Estimates, from a fitted model

# ML-estimated band gap [eV]; ML-estimated volume modulus [GPa]; ML-estimated dielectric constant
Cs1.98Tl0.02SrP2O7 | 6.42 37.8 7.9
Mn2InSeO6 | 3.26 82 11.0
Zn2Si3PN7 | 4.89 197 9.0
Tb0.7Lu0.3VO4 | 3.55 132 11.0
BaHgSnO4 | 2.80 101 13.9
K4MnSe3 (P4/ncc, tetragonal) | 2.51 21.0 7.0
Al0.135Ga0.365In0.35B0.15Sb (F-43m, cubic) | 0.51 61 16.7
hafnium trichloride | 1.61 17.4 6.2